ML-r²SCAN+rVV10 predicts that Ac₂CaScTe₄ in P2/m has a permittivity at 633 nm (ε1) of 1.8.
ML-r2SCAN meta-GGA predicts that Cu₃Sc₂Y in P4/mmm has a permittivity at 633 nm (ε1) of -3.0.
ML-r2SCAN meta-GGA gives Co₂PrSi₂ in I4/mmm a permittivity at 633 nm (ε1) of 2.0.
ML-r2SCAN meta-GGA gives Pd4AuGa in Cmmm a permittivity at 633 nm (ε1) of -8.7.
ML-r2SCAN meta-GGA gives Au₁₀Ba₇La₂MgSn₄ in C2/m a permittivity at 633 nm (ε1) of -1.8.
ML-r2SCAN meta-GGA gives Ag₉Ba₃Ge₃Hg₆La₄ in C2/m a permittivity at 633 nm (ε1) of -4.7.
ML-r2SCAN meta-GGA gives B₄Ca₂Ir₂Si₃ in Fmmm a permittivity at 633 nm (ε1) of 6.0.
ML-r2SCAN meta-GGA predicts that Au₂GeNiSr in Imm2 has a permittivity at 633 nm (ε1) of -4.5.
ML-r2SCAN meta-GGA predicts that AgGaSe₂ in P3m1 has a permittivity at 633 nm (ε1) of 7.9.
ML-r2SCAN meta-GGA predicts that Y2Cu3Si2 in C2/m has a permittivity at 633 nm (ε1) of 1.8.
ML-r2SCAN meta-GGA gives Al₂In₃Sc₃ in P6̄2m a permittivity at 633 nm (ε1) of -0.3.
ML-r2SCAN meta-GGA predicts that Ba₂OSc₂Si₂ in I4/mmm has a permittivity at 633 nm (ε1) of 7.1.